| Compound | Space group | System | Theory | Remark | (0/+1) charge transition level above the VBM [eV] |
|---|---|---|---|---|---|
| Ag2GeS3 | Cmc21 | Sb on Ge's site | ML-DD-RSH-CAM | further charges may be stable | 1.0 |
| AgBiS2 | Pna21 | Sr on Ag's site | ML-r2SCAN with HSE06 band edges | further charges may be stable | 1.7 |
| Al4O18P6 | C2 | point defect V_O | ML-DD-RSH-CAM | further charges may be stable | 3.1 |
| BaAgNiMn3F11 | R3c | Mn vacancy | ML-r2SCAN with HSE06 band edges | further charges may be stable | 0.8 |
| As6O25Si5 | R3 | point defect Sb_As | ML-HSE06 | further charges may be stable | 1.0 |
| Y4Cu6MnS10 | P-1 | interstitial H | ML-r2SCAN with HSE06 band edges | further charges may be stable | 1.2 |
| Wadsley–Roth Nb9O25P | I-4 | point defect O_Nb | ML-r2SCAN with HSE06 band edges | further charges may be stable | 1.2 |
| O13Pb4Sn2Ta2 | Imm2 | point defect V_O | ML-HSE06 | further charges may be stable | 2.6 |
| As2MgRb4 | R-3m | point defect Rb_i | ML-r2SCAN+rVV10 with HSE06 band edges | further charges may be stable | 1.1 |
| MgSnW4N8 | P1 | interstitial H | ML-DD-RSH-CAM | further charges may be stable | 1.1 |
| Ag4Ge2HgTe7 | Cc | point defect V_Ge | ML-r2SCAN with HSE06 band edges | further charges may be stable | 0.2 |
| BaO3Sr2 | P-3m1 | point defect H_O | ML-r2SCAN with HSE06 band edges | further charges may be stable | 3.9 |
| pyroxene CaGe2NiO6 | - | vanadium substituting for Ca | ML-HSE06 | further charges may be stable | 3.0 |
| Au2MgSiTe4 | I-42m | point defect P_Si | ML-HSE06 | further charges may be stable | 0.5 |
| InKMn2S4 | I-42m | point defect Mn_K | ML-HSE06 | further charges may be stable | 1.8 |
| stannite Cu2MgS4Sn | - | point defect Sn_Cu | ML-r2SCAN with HSE06 band edges | further charges may be stable | 1.4 |